Estimates, from a fitted model

Columns: ML-estimated lattice constant c [Å]; ML-estimated thermal conductivity [W/(m K)]; ML-estimated enthalpy of formation [eV/atom]
Ce2SbGe2 [P4/mbm] | 7.00 3.44 -0.9
hexagonal As(SbW)$_3$ [P6$_3$/m, no. 176] | 6.22 5.6 -0.02
tetragonal CsCe$_2$FeS$_5$ [I4/mcm, no. 140] | 12.61 0.93 -1.8
hexagonal RbCoP$_3$S$_9$ [P$\bar{6}$c2, no. 188] | 12.15 1.42 -0.57
AgTi2Sb3O12 [R-3c] | 13.45 3.40 -2.0
Sr3LuN3 [P63/m] | 6.92 2.20 -1.1
tetragonal CeMnSn$_3$ [I4mm, no. 107] | 9.66 4.63 -0.48
hexagonal BaAlB [P$\bar{6}$m2, no. 187] | 7.18 6.0 -0.21
tetragonal Tl$_5$Cd$_2$I$_4$Br$_5$ [I4/mcm, no. 140] | 10.52 0.283 -0.8
tetragonal ZnMnAs$_2$ [I4/mmm, no. 139] | 9.35 6.8 -0.29